We used a machine-learned model to estimate what the named method would give for every value below; these are not calculations or measurements. Some random noise has been added.

As for Ti2N on Ge(100) with phosphorus on the Ge sublattice at the interface (remark: an idealized interface), the interface segregation energy (lowest-energy interface site minus semiconductor bulk site) with ML-r2SCAN meta-GGA comes out at about -1.5 eV.
With exchange and correlation described by ML-r2SCAN meta-GGA, the interface segregation energy (lowest-energy interface site minus semiconductor bulk site) for one iron atom in an interstitial position at an interface site in the Al2Si2O7/Ge(100) stack (remark: an idealized interface; a learned potential made the glass) is -1.54 eV.
For reference, the ML-r2SCAN meta-GGA energy of segregation (dopant at the optimal interface site minus dopant in the semiconductor) for Au on Si(110) with one tungsten atom in an interstitial position at the interface (remark: an idealized interface) is -1.43 eV.
The solute segregation energy (energy with the dopant at its preferred interface site less that with it in the semiconductor) that ML-r2SCAN meta-GGA assigns to interstitial copper at the interface between Ir (fcc) and SiGe(110) (remark: an idealized interface) is -2.6 eV.
